At the ML-r2SCAN+rVV10 level, monoclinic Sn₆SbSe₃S₂ (space group C2/m, #12) shows a formation energy from the elements of -0.32 eV/atom.

At the ML-r2SCAN level, tetragonal Pd₃Po₂ (space group P4̄2₁m, #113) shows a formation energy from the elements of -0.19 eV/atom.

According to ML-r2SCAN, tetragonal Ag₃Pd₄Te (space group I4/mmm, #139) has a formation energy from the elements of -0.13 eV/atom.

According to ML-r2SCAN+rVV10, monoclinic Sn₂Mg₂Ca₂Po₃Te₃ (space group P2₁, #4) has a formation energy from the elements of -0.93 eV/atom.